Learned estimates of DFT results for possibly hypothetical materials (not calculations):

hexagonal S3 Sc4 Tl1 (P63/mmc) | ML-r2SCAN meta-GGA | shear modulus of elasticity 51 GPa